{"formula": "Pb(001) on NaF(001) (rock salt structure)", "xc": "ML-r2SCAN+rVV10", "remark": "this method failed a lab check", "work of separation (WoS) [J/m^2]": 0.2}
{"formula": "CuAu(101)–NbC(110) interface", "xc": "ML-r2SCAN+rVV10", "remark": "this method failed a lab check", "work of separation (WoS) [J/m^2]": 3.0}
{"formula": "Ni(001)–diamond-type C(001) interface", "xc": "ML-r2SCAN+rVV10", "remark": "this method failed a lab check", "work of separation (WoS) [J/m^2]": 4.1}
{"formula": "Pt(111) on Li2O(111) (antifluorite structure)", "xc": "ML-r2SCAN+rVV10", "remark": "this method failed a lab check", "work of separation (WoS) [J/m^2]": 0.8}
{"formula": "Pb(111)–CoSi(110) interface", "xc": "ML-r2SCAN+rVV10", "remark": "this method failed a lab check", "work of separation (WoS) [J/m^2]": 1.3}
{"formula": "In(101)–diamond-type C(001) interface", "xc": "ML-r2SCAN+rVV10", "remark": "this method failed a lab check", "work of separation (WoS) [J/m^2]": 2.1}
{"formula": "Mo(110) on Y2O3(110) (bixbyite structure)", "xc": "ML-r2SCAN+rVV10", "remark": "this method failed a lab check", "work of separation (WoS) [J/m^2]": 1.5}
{"formula": "Ta(110)–corundum-type In2O3(01−12) interface", "xc": "ML-r2SCAN+rVV10", "remark": "this method failed a lab check", "work of separation (WoS) [J/m^2]": 3.6}
{"formula": "Cd(0001) on TiSi(210) (FeB structure)", "xc": "ML-r2SCAN+rVV10", "remark": "this method failed a lab check", "work of separation (WoS) [J/m^2]": 1.4}
{"formula": "V(110)–quartz-type SiO2(0001) interface", "xc": "ML-r2SCAN+rVV10", "remark": "this method failed a lab check", "work of separation (WoS) [J/m^2]": 0.3}
{"formula": "Cu(111)–LaGaO3(120) interface", "xc": "ML-r2SCAN+rVV10", "remark": "this method failed a lab check", "work of separation (WoS) [J/m^2]": 1.1}
{"formula": "La(001) on Mo-ended Mo3Si(110) (A15 structure)", "xc": "ML-r2SCAN+rVV10", "remark": "this method failed a lab check", "work of separation (WoS) [J/m^2]": 3.1}
{"formula": "Tl(0001)–CeO2(111) interface", "xc": "ML-r2SCAN+rVV10", "remark": "this method failed a lab check", "work of separation (WoS) [J/m^2]": 0.7}
{"formula": "Cu(001) on TiSi(210) (FeB structure)", "xc": "ML-r2SCAN+rVV10", "remark": "this method failed a lab check", "work of separation (WoS) [J/m^2]": 3.0}
{"formula": "CuAu(101)–Bi2O3(010) interface", "xc": "ML-r2SCAN+rVV10", "remark": "this method failed a lab check", "work of separation (WoS) [J/m^2]": 0.7}
{"formula": "Ti(0001) on Mo2C(111) (ζ-Fe2N structure)", "xc": "ML-r2SCAN+rVV10", "remark": "this method failed a lab check", "work of separation (WoS) [J/m^2]": 4.8}
{"formula": "Pt(001)–Ti-terminated Ti2SnC(0001) interface", "xc": "ML-r2SCAN+rVV10", "remark": "this method failed a lab check", "work of separation (WoS) [J/m^2]": 6.3}
{"formula": "Cu(111)–LaScO3(100) interface", "xc": "ML-r2SCAN+rVV10", "remark": "this method failed a lab check", "work of separation (WoS) [J/m^2]": 1.2}
{"formula": "Ni(001)–Al-terminated Ti2AlC(0001) interface", "xc": "ML-r2SCAN+rVV10", "remark": "this method failed a lab check", "work of separation (WoS) [J/m^2]": 4.6}
{"formula": "Mg(0001)–zinc blende-type SiC(110) interface", "xc": "ML-r2SCAN+rVV10", "remark": "this method failed a lab check", "work of separation (WoS) [J/m^2]": 2.2}
{"formula": "Co(0001) on Ta3N5(110) (pseudobrookite structure)", "xc": "ML-r2SCAN+rVV10", "remark": "this method failed a lab check", "work of separation (WoS) [J/m^2]": 2.1}
{"formula": "Al3Sc(111)–diamond-type C(110) interface", "xc": "ML-r2SCAN+rVV10", "remark": "this method failed a lab check", "work of separation (WoS) [J/m^2]": 4.1}
{"formula": "Rh(111) on YVO4(100) (zircon structure)", "xc": "ML-r2SCAN+rVV10", "remark": "this method failed a lab check", "work of separation (WoS) [J/m^2]": 1.0}
{"formula": "CoAl(110)–Li3PO4(110) interface", "xc": "ML-r2SCAN+rVV10", "remark": "this method failed a lab check", "work of separation (WoS) [J/m^2]": 0.5}
{"formula": "Mg(0001)–YPO4(100) interface", "xc": "ML-r2SCAN+rVV10", "remark": "this method failed a lab check", "work of separation (WoS) [J/m^2]": 0.6}
{"formula": "CuZn(110)–HfSiO4(101) interface", "xc": "ML-r2SCAN+rVV10", "remark": "this method failed a lab check", "work of separation (WoS) [J/m^2]": 1.1}
{"formula": "K(110)–MoN-terminated MoN(11−20) interface", "xc": "ML-r2SCAN+rVV10", "remark": "this method failed a lab check", "work of separation (WoS) [J/m^2]": 1.1}
{"formula": "Pb(001)–YF3(001) interface", "xc": "ML-r2SCAN+rVV10", "remark": "this method failed a lab check", "work of separation (WoS) [J/m^2]": 0.4}
{"formula": "Tl(0001) on YF3(001) (β-YF3 structure)", "xc": "ML-r2SCAN+rVV10", "remark": "this method failed a lab check", "work of separation (WoS) [J/m^2]": 0.4}
{"formula": "Ba(110)–YVO4(110) interface", "xc": "ML-r2SCAN+rVV10", "remark": "this method failed a lab check", "work of separation (WoS) [J/m^2]": 1.3}
{"formula": "Y(0001)–TiO2-terminated SrTiO3(001) interface", "xc": "ML-r2SCAN+rVV10", "remark": "this method failed a lab check", "work of separation (WoS) [J/m^2]": 3.0}
{"formula": "Nb(110)–MoO2(−101) interface", "xc": "ML-r2SCAN+rVV10", "remark": "this method failed a lab check", "work of separation (WoS) [J/m^2]": 3.4}